Estimates, from a fitted model

For each compound: ML-estimated Debye temperature [K]; ML-estimated hardness H [GPa]; ML-estimated formation enthalpy [eV/atom]; ML-estimated thermal conductivity [W m⁻¹ K⁻¹]
LuSi2Os3 323 12 -0.54 9.9
S2Tl3 109 0.50 -0.32 0.71
ScPPd 393 6.0 -1.3 5.4
Ni2Pt3B 281 5.4 -0.18 34.3
PCoGa4 348 5.6 -0.31 14.9
TaSrSe2 244 3.1 -1.3 2.16
I4/mmm Ca2Cr2Mo2OF2 370 5.4 -1.8 3.33
Sc4SbIr2Pt 265 6.5 -1.0 15.3
Sc4Re2Cl8 223 2.9 -1.8 1.66
Re7B2.76Yb0.24 376 16 -0.22 16.1
La10.45Gd0.55Ni4In9 208 3.1 -0.55 3.00
NaCoCl3 212 1.0 -1.5 1.33
LaMn4Ge2Rh 319 5.7 -0.47 4.66
MgTiRh 333 4.5 -0.51 16.2
Ag5Sr2O6 258 3.5 -1.0 1.62
Mg0.95Cd0.05Pd1.25Sb 267 4.0 -0.66 25.1
C0.05Al0.95 461 2.4 -0.04 74
Ta0.83Ru1.17 (#123) 318 6.3 -0.30 13.4
Yb3Fe4Ga4 265 4.8 -0.35 7.7
SrCoGe 248 4.4 -0.44 11.3
Y0.77Sc0.23MnSi (#62) 416 6.8 -0.65 3.57
NiZn2 350 4.0 -0.24 79
MnHo6P4 291 6.5 -1.4 2.03
Eu3Dy3Ga11 270 3.3 -0.69 9.7
SmPd0.624Sc0.156Bi2.08 168 2.0 -0.8 9.4
SrCu2P1.8Sb0.2 292 3.5 -0.64 14.3
Ti0.89La0.11 332 3.5 -0.02 5.9
CeVSi2 376 7.5 -0.70 4.24
ZrCoC2 653 14 -0.49 19.5
Sc2FeSe4 261 2.9 -1.4 2.55
HfAl4V2 511 6.5 -0.34 13.3
Bi2Nb3 199 2.8 -0.09 4.76